| Crystal | Space group | System | Functional | Ionization energy [eV] |
|---|---|---|---|---|
| Li8GeO3N2(11-1) surface | C2 | - | ML-r2SCAN+rVV10 | 3.59 |
| AcMnAsO6(0001) surface | P312 | - | ML-r2SCAN+U+rVV10 | 4.00 |
| C12H14AgN7O3(110) surface | C2/c | - | ML-r2SCAN+rVV10 | 5.22 |
| ScSbSe3(11-1) surface | P2_1/c | - | ML-DFT (r2SCAN) | 5.49 |
| Na6Li6TeMoO12 | P1 | (111) surface | ML-DFT (PBEsol) | 3.98 |
| BaB2O4(100) surface | P2_1/c | - | ML-r2SCAN+rVV10 | 5.19 |
| langasite-type Ba3Ga2Ge4O14(11-20) surface | - | - | ML-DFT (r2SCAN) | 6.00 |
| NaY6Hf2Mo2N13(100) surface | P2_1/c | - | ML-DFT (r2SCAN) | 3.90 |